Learned estimates of DFT results for known or invented materials.

When iridium (001) bonded to rhenium diboride (11−20) is calculated with ML-r2SCAN+rVV10 (remark: this method failed a lab check), the W_sep is 5.91 J/m^2.
When platinum (111) bonded to N-ended molybdenum mononitride (11−20) is calculated with ML-r2SCAN+rVV10 (remark: this method failed a lab check), the W_sep is 1.96 J/m^2.
We ran ML-r2SCAN+rVV10 on Ir(001) on Si-ended Ti3SiC2(0001) (312 MAX structure) (remark: this method failed a lab check) and found that its W_sep is 5.44 J/m^2.
We ran ML-r2SCAN+rVV10 on nickel monoaluminide (110) bonded to B-ended titanium diboride (0001) (remark: this method failed a lab check) and found that its W_sep is 4.04 J/m^2.
When barium (110) bonded to nickel disilicide (110) is calculated with ML-r2SCAN+rVV10 (remark: this method failed a lab check), the W_sep is 2.01 J/m^2.
When Pb(111) on Si-ended CoSi(111) (FeSi structure) is calculated with ML-r2SCAN+rVV10 (remark: this method failed a lab check), the W_sep is 1.66 J/m^2.
We ran ML-r2SCAN+rVV10 on Pt(001) on Ni2B(101) (CuAl2 structure) (remark: this method failed a lab check) and found that its W_sep is 4.47 J/m^2.
We ran ML-r2SCAN+rVV10 on Pb(001) on Cu2O(111) (cuprite structure) (remark: this method failed a lab check) and found that its W_sep is 1.03 J/m^2.